RhCrS$_3$ [P2$_1$/m]
functional: ML-DFT-r2SCAN
highest infrared-active longitudinal optical mode frequency: 398 1/cm

FeBaAsF [P4/nmm]
functional: ML-r2SCAN and PBEsol+U
highest infrared-active longitudinal optical mode frequency: 328 1/cm

Tm$_2$NaKTe$_4$ [P4/nmm]
functional: ML-DFT-r2SCAN
highest infrared-active longitudinal optical mode frequency: 187 1/cm

SrGeAs$_2$O$_8$ [C2/c]
functional: ML-DFT-r2SCAN
highest infrared-active longitudinal optical mode frequency: 963 1/cm